Approximate values: calculated results with some random noise added.

The approximate HSE06 result for the pairing energy for neutral pair from neutral constituents (isolated defects minus complex) of Sb on Ge's site next to a vacancy of Ge in rutile GeO2 (P42/mnm) (remark: the host may rearrange around Sb_Ge–v_Ge(0); v_Ge(0) can rearrange into a lower defect; the host may rearrange around v_Ge(0); v_Ge can rearrange into a lower defect) is about 3.8 eV.
With approximate HSE06, the pairing energy for neutral pair from neutral constituents (isolated defects minus complex) for a nearest-neighbor F_{i}–Li_{Ga} pair in GaN (gallium nitride) (remark: Li_Ga–F_i(0) can rearrange into a lower defect; Li_Ga–F_i can rearrange into a lower defect; F_i can rearrange into a lower defect) is about 2.59 eV.
The pairing energy for neutral pair from neutral constituents (isolated defects minus complex) obtained with approximate HSE06 for a nearest-neighbor Si_{Zr}–Ga_{Zr} pair in baddeleyite (zirconia) is 1.38 eV.
The value we adopt for the approximate HSE06 pairing energy for neutral pair from neutral constituents (isolated defects minus complex) of a nearest-neighbor V_{As}–O_{As} pair in AlAs (aluminum arsenide) (remark: the host may rearrange around O_As–v_As(0); O_As–v_As can rearrange into a lower defect) is about 1.57 eV.
With the approximate HSE06 functional, the pairing energy for neutral pair from neutral constituents (isolated defects minus complex) for a nearest-neighbor F_{C}–C_{Si} pair in 4H-silicon carbide works out to about 2.5 eV.
The short answer is that the approximate HSE06 pairing energy for neutral pair from neutral constituents (isolated defects minus complex) for a nearest-neighbor O_{N}–C_{N} pair in h-boron nitride is about 3.6 eV.
As for Sc on Ga's site next to interstitial F in wurtzite GaN (P63mc) (remark: Sc_Ga–F_i can rearrange into a lower defect; F_i can rearrange into a lower defect), the pairing energy for neutral pair from neutral constituents (isolated defects minus complex) with approximate HSE06 comes out at about -0.5 eV.
For a nearest-neighbor N_{i}–N_{i} pair in AlN (aluminum nitride), the approximate HSE06 pairing energy for neutral pair from neutral constituents (isolated defects minus complex) is 2.15 eV.
In approximate HSE06, the pairing energy for neutral pair from neutral constituents (isolated defects minus complex) associated with a nearest-neighbor Li_{i}–Fe_{Ga} pair in β-gallium oxide (C2/m) is about 1.23 eV.
For the pairing energy for neutral pair from neutral constituents (isolated defects minus complex) of a nearest-neighbor Hf_{In}–Al_{Ga} pair in InGaZnO4 (IGZO) (P2/m, long-range-ordered alloy), approximate HSE06 yields about -0.04 eV.
Approximate HSE06 puts the pairing energy for neutral pair from neutral constituents (isolated defects minus complex) for a nearest-neighbor Si_{C}–As_{Si} pair in 4H-silicon carbide (remark: As_Si–Si_C(+1) can rearrange into a lower defect; As_Si–Si_C can rearrange into a lower defect) at 0.45 eV.
